Rough figures, taken from calculations and perturbed at random

Crystal; Space group; System; Method; Remark; Result
C-type scandia; -; fluorine–vacancy complex (F_O–V_Sc); approximate HSE06; the host may rearrange around F_O–v_Sc(+1); binding energy (positive if they attract) (F_O(+1) + v_Sc(0) → F_O–v_Sc(+1)) 0.71 eV
gallium(III) arsenide; -; magnesium–magnesium complex (Mg_Ga–Mg_Ga); approximate HSE06; -; binding energy (positive if they attract) (Mg_Ga(-1) + Mg_Ga(-1) → Mg_Ga–Mg_Ga(-2)) -0.5 eV
ferroelectric orthorhombic hafnia; -; yttrium–vacancy complex (Y_Hf–V_O); approximate HSE06; -; transition level above valence band (-1/-3) 5.52 eV
diamond cubic Si; Fd-3m; Ge on Si's site next to interstitial Ni; approximate HSE06; Ge_Si–Ni_i(0) is lower with its parts further apart; binding energy (positive if they attract) (between neutral defects) -0.27 eV